Machine-learning estimates, not calculations

Calculations on Bi occupying one Si site immediately neighbouring an extra Li atom between lattice sites in silicon with ML-estimated HSE06 yield a binding energy (positive if they attract) (Fermi level at the valence band's top) of -0.36 eV.
Calculations on a nearest-neighbor pair of a Si_Hf substitution and Fe in place of one Hf atom in monoclinic HfO2 with ML-HSE06 yield a binding energy (positive if they attract) (Fe_Hf(+1) + Si_Hf(+1) → Fe_Hf–Si_Hf(+2)) of 0.17 eV.
Calculations on lithium replacing a tungsten atom paired with substitutional tellurium on the selenium sublattice in bulk 2H-WSe2 with ML-predicted HSE06 yield a binding energy associated with Li_W(+1) + Te_Se(0) → Li_W–Te_Se(+1) of 0.66 eV.
Calculations on a complex of an In atom occupying a Zr site and a Hf_i interstitial in HfZrO4 (Pc) (an ordered alloy) with surrogate HSE06 yield a stabilization energy of the pair in In_Zr(-1) + Hf_i(-1) → In_Zr–Hf_i(-2) of 0.38 eV.
Calculations on a defect pair of an interstitial vanadium atom and a vacancy on the P sublattice in 3C-gallium(III) phosphide with ML-hybrid DFT (HSE06) yield an E_bind for neutral defects (> 0 is attractive) of 2.8 eV.
Calculations on the nearest-neighbour pair of substitutional As on the C site and a single Ba atom replacing C in diamond (C) with ML-estimated HSE06 yield a binding energy for As_C(+1) + Ba_C(-2) → As_C–Ba_C(-1) of 2.09 eV.
With surrogate HSE06, we obtain for an empty Al lattice site paired with a single Ba atom replacing Al at nearest-neighbour distance in wurtzite AlN (P63mc) a charge-conserving binding energy for Ba_Al(-1) + v_Al(-1) → Ba_Al–v_Al(-2) of 1.21 eV.
Calculations on the Se_Sb-Ti_Ga pair in zinc-blende GaSb with surrogate HSE06 yield a binding energy evaluated at mid-gap of -0.22 eV.
Calculations on the B_Mg-C_O complex in periclase (MgO) with estimated HSE06 yield a stabilization energy of the pair in B_Mg(+1) + C_O(+4) → B_Mg–C_O(+5) of 2.46 eV.
With estimated HSE06, we obtain for a Be_i interstitial beside Re on the W site in bulk 2H-WS2 a binding energy of the complex formed via Re_W(0) + Be_i(0) → Re_W–Be_i(0) of 0.37 eV.
Calculations on Te on O's site next to W on In's site in bixbyite In2O3 with estimated HSE06 yield a binding energy (positive if they attract) (Te_O(0) + W_In(+3) → Te_O–W_In(+3)) of 0.26 eV.
With estimated HSE06, we obtain for Sr on Si's site next to interstitial N in α-quartz SiO2 (P3221) an energy gain upon Sr_Si(+1) + N_i(+1) → Sr_Si–N_i(+2) of 2.14 eV.
With ML-HSE06, we obtain for Sn substituting for Si adjacent to a single Ag atom replacing Si in 4H-SiC (P63mc) a binding energy (attraction positive) for Ag_Si(-2) + Sn_Si(0) → Ag_Si–Sn_Si(-2) of -0.05 eV.
Calculations on Au on Ge's site next to interstitial Fe in germanium with ML-estimated HSE06 yield a charge-neutral pair binding energy of 1.19 eV.
Calculations on Li on Cu's site next to N on O's site in cuprite Cu2O with ML-predicted HSE06 yield a binding energy with pair and constituents neutral of 0.13 eV.
With ML-HSE06, we obtain for the Fe-on-Zr substitution in the first coordination shell of one S atom in place of a host O atom in monoclinic ZrO2 (P21/c) a neutral-state association energy of 1.6 eV.
Calculations on a single Mn atom replacing Ge paired with one Co atom in an interstitial position at nearest-neighbour distance in zinc-blende SiGe (an ordered alloy) with ML-HSE06 yield a binding energy (positive if they attract) (Mn_Ge(-1) + Co_i(+1) → Mn_Ge–Co_i(0)) of 0.92 eV.
With ML-HSE06, we obtain for La substituting for Ga immediately neighbouring La on the In sublattice in crystalline InGaZnO4, with Ga and Zn ordered in rows a binding energy (positive if they attract) (Fermi level at the conduction band's bottom) of 0.1 eV.
Calculations on P substituting for Al paired with a Cl interstitial in α-Al2O3 (R-3c) with ML-estimated HSE06 yield a binding energy of the pair in charge state -3 of 0.77 eV.
Calculations on a Sn_La substitution beside Ba replacing a La atom in A-type La2O3 with surrogate HSE06 yield a binding energy (attraction positive) for Ba_La(-1) + Sn_La(-3) → Ba_La–Sn_La(-4) of -0.16 eV.
Calculations on substitutional P on the As sublattice paired with substitutional Te on the As sublattice in zinc-blende GaAs with estimated HSE06 yield a binding energy with the Fermi level at the conduction band's bottom of 0.01 eV.
Calculations on an iron atom at an interstitial site beside titanium in place of one boron atom in BN (F-43m) with estimated HSE06 yield a binding energy (positive if they attract) (Ti_B(+1) + Fe_i(+2) → Ti_B–Fe_i(+3)) of -1.07 eV.
Calculations on N substituting for O next to a Li_i interstitial in cassiterite (SnO2) with surrogate HSE06 yield a reaction energy gain for N_O(0) + Li_i(+1) → N_O–Li_i(+1) of 0.01 eV.
Calculations on the Mn_Ga-Cl_i complex in wurtzite GaN with ML-estimated HSE06 yield a stabilization energy of the pair in Mn_Ga(-1) + Cl_i(+1) → Mn_Ga–Cl_i(0) of 1.33 eV.
Calculations on Ni on Ti's site next to interstitial Fe in anatase TiO2 with ML-predicted HSE06 yield a binding energy (positive if they attract) (between neutral defects) of 3.6 eV.
Calculations on Sn on Si's site next to Sn on Si's site in β-Si3N4 (P63/m) with ML-estimated HSE06 yield a binding energy at E_F = the valence band's top of -0.18 eV.
With estimated HSE06, we obtain for the Li_Cd-F_i pair in sphalerite-type CdTe a binding energy (Fermi level at the conduction band's bottom) of -0.2 eV.
With surrogate HSE06, we obtain for a complex of K occupying one Si site and Li occupying one Si site at nearest-neighbour separation in orthorhombic Si2N2O a binding energy, neutral complex from neutral partners of 3.58 eV.
With ML-HSE06, we obtain for a complex of substitutional Zr on the Mo sublattice and a C interstitial in bulk 2H-MoS2 a fixed-charge binding energy (q = -1) of 1.25 eV.
Calculations on Be on Al's site next to Fe on Al's site in rhombohedral perovskite LaAlO3 with ML-predicted HSE06 yield a binding energy when E_F lies at the conduction band's bottom of -0.04 eV.
Calculations on a complex of a Ge_Y substitution and Mn at an Y site in cubic Y2O3 (Ia-3) with ML-predicted HSE06 yield a binding energy (positive if they attract) (Fermi level at the conduction band's bottom) of -0.72 eV.
With ML-HSE06, we obtain for a missing Si atom beside a W_Zr substitution in zircon, ZrSiO4 a binding energy of the +2 complex of 0.21 eV.